The following values are all machine-learning estimates of the named functional's results, rather than calculations or measurements. Some random noise has been added.

What does ML-estimated r2SCAN+rVV10 give for the film-substrate work of separation (including relaxation, with the impurity remaining on the surface where it is more stable) of C40-type TaSi2(11-21) coated with Pb(001), with B at 2.6 atoms per nm² at the boundary (remark: this method has passed no lab check, and failed one on pairs that react)? 1.44 J/m².
The predicted work of separation for the interface between Rh(111) and PtSi(011) (MnP structure) containing N at a coverage of 0.33 ML (remark: not checked against measurements), using ML-estimated r2SCAN, is about 1.7 J/m².
The relaxed adhesion energy (work per area to split the interface, minimized over which surface keeps the impurity) obtained with ML-estimated r2SCAN+rVV10 for Os(0001) on TiSi2(010) (C54 structure) with N at 6.2 atoms per nm² trapped beneath the film (remark: this method has passed no lab check, and failed one on pairs that react) is about 3.0 J/m2.
In the ML-estimated r2SCAN description of a single Na interstitial at the boundary between Si(110) and a film of VGe2 (remark: an idealized interface), the solute segregation energy (energy with the dopant at its preferred interface site less that with it in the semiconductor) is -1.5 eV.
With exchange and correlation described by ML-estimated HSE06, the pair binding energy (energy of the isolated neutral defects minus that of the neutral pair) for an interstitial Ni atom next to Ti substituting for La in La2O3 is 1.92 eV.
The ML-estimated r2SCAN+rVV10 functional places the relaxed separation work (lower of the values for leaving the impurity on the film or on the substrate) for the Pt(111)/Pt-ended PtCoO2(0001) (delafossite structure) boundary decorated with 0.14 ML of C (remark: this method has passed no lab check, and failed one on pairs that react) at 4.5 J/m2.
In the ML-estimated HSE06 description of vanadium occupying one Si site in the first coordination shell of one Ca atom in place of a host Ge atom in SiGe (F-43m), the defect binding energy (pair and separate parts all uncharged, positive means bound) is 3.0 eV.
The relaxed work of separation for Ni(111) on PtCoO2(01-12) (delafossite structure) with S at a dose of 4.3e14 cm^-2 trapped beneath the film (remark: not checked against measurements), according to ML-estimated r2SCAN, is about 0.7 J/m².
Density functional theory with ML-estimated HSE06 puts the binding energy (energy released when two neutral defects form a neutral pair) for the 1NN complex of an interstitial W atom with substitutional Na on the Si site in zircon, ZrSiO4 at about 9.8 eV.
For a system consisting of substitutional Cl on the N site and an extra O atom between lattice sites on neighbouring sites in AlN (P63mc), the ML-estimated HSE06 pair binding energy (energy of the isolated neutral defects minus that of the neutral pair) is 3.6 eV.
Method: ML-estimated HSE06; property: total complex binding energy (summed formation energies of the neutral constituents minus that of the neutral cluster); structure: a single C2P2V defect in silicon; value: 4.57 eV.
Modelling Cr(110)/fluorite-type SrF2(111) with F at a dose of 1.3e15 cm^-2 between film and substrate (remark: not checked against measurements) with ML-estimated r2SCAN, one finds that the relaxed interfacial work of separation is 0.2 J/m².
In the case of the Si_Ge substitutional defect where Ag meets Ge(001) (remark: an idealized interface), the interfacial dopant segregation energy from ML-estimated r2SCAN is 0.16 eV.
For a system consisting of a single Co interstitial sitting between the Au (fcc) film and the Ge(110) surface (remark: an idealized interface), the ML-estimated r2SCAN segregation energy per dopant atom is -0.89 eV.
Applied to the Bi(0001)-on-FeB-type TiSi(210) interface carrying Mn at 1.38 monolayer coverage (remark: not checked against measurements), ML-estimated r2SCAN gives the interfacial work of separation as 1.7 J/m2.
